Within ML-r2SCAN, a-SiO2/a-HfO2 (oxide layer: 75% Sm + 25% Nb) (remark: a learned potential made the glass; this method failed a lab check; the HfO2 is largely crystalline) is found to have a threshold shift of -0.357 V.
Within an ML model of a learned potential, melt-quenched amorphous Ga9Ge16Se49S26 (at.%) is found to have a density of 3.61 g/cm³.
the Fm-3m Ir(111)/C2/m Zn2V2O7(021) contact was studied in ML-r²SCAN+rVV10 with HSE06 band edges (remark: this method failed a lab check), where its electron barrier equals 0.63 eV.
Within ML-r²SCAN+U, monoclinic CaNiFe4O8 (calcium nickel iron oxide) in C2/m, #12 is found to have a shear modulus of 65 GPa.